Compound, Space group, System, Functional, Result
Zn₃Cu₁₅Pt₂Rh₄, #131, -, ML-DFT-r2SCAN, interband ε2 at 0.5 eV 84
AlInBiSbS5, Cmm2, at 300 K, ML-r2SCAN+rVV10, lattice thermal diffusivity αL 0.63 mm²/s
CsLiSeCl₆, #149, -, ML-r2SCAN+rVV10, dE_g/dP -18 meV/GPa
Pd4BaP, C2/c, -, ML-DFT-r2SCAN, spectral reflectance R(λ) at 633 nm 47.4 %
Pb3O4, P42/mbc, -, ML-DFT-r2SCAN, hole polaron binding energy 124 meV
Ca3Au2Pt4, C2/m, -, ML-DFT-r2SCAN, interband ε2 at 3 eV 11.4
CsRb₂Br₃, #164, -, ML-r2SCAN+rVV10 shifted to the HSE06 gap, birefringence value (Δn) at λ = 589 nm 0.0022
Ca2CoNiSi10, P4/mmm, -, ML-DFT-r2SCAN, width of the photon-energy range with hyperbolic dispersion 0.000 eV